* Zn(0001) on TaC(110) (rock salt structure): ML-r2SCAN+rVV10 (remark: this method failed a lab check) work of separation 2.78 J/m²
* CuAu (101)–ZrO<sub>2</sub> (111) (baddeleyite type) interface: ML-r2SCAN+rVV10 (remark: this method failed a lab check) work of separation 0.85 J/m²
* RuAl (110)–MnP-type NiSi (111) interface: ML-r2SCAN+rVV10 (remark: this method failed a lab check) work of separation 3.77 J/m²
* Mo(110) on YAlO3(001) (orthorhombic perovskite structure): ML-r2SCAN+rVV10 (remark: this method failed a lab check) work of separation 1.98 J/m²
* Sb (0001)–B-terminated aluminium diboride-type NbB<sub>2</sub> (0001) interface: ML-r2SCAN+rVV10 (remark: this method failed a lab check) work of separation 0.93 J/m²
* Tl (0001)–CuAl2-type Ta<sub>2</sub>Si (101) interface: ML-r2SCAN+rVV10 (remark: this method failed a lab check) work of separation 1.86 J/m²
* Na(110) on Ga2O3(01−12) (corundum structure): ML-r2SCAN+rVV10 (remark: this method failed a lab check) work of separation 1.34 J/m²
* Cu (111)–Nb-terminated 211 MAX-type Nb<sub>2</sub>AlC (0001) interface: ML-r2SCAN+rVV10 (remark: this method failed a lab check) work of separation 4.31 J/m²